Surrogate-model predictions

compound  symmetry  system  functional  remark  result
theta-Al2O3  C2/m  P on O's site next to Ta on Al's site  ML-predicted HSE06  -  energy gain upon P_O(0) + Ta_Al(+2) → P_O–Ta_Al(+2) 0.46 eV
InGaZnO4  P2/m  1NN complex of a single Si atom replacing Ga with substitutional K on the In site, an ordered alloy  estimated HSE06  shallow levels aren't counted  location of ε(+1/0) above the valence band edge 0.64 eV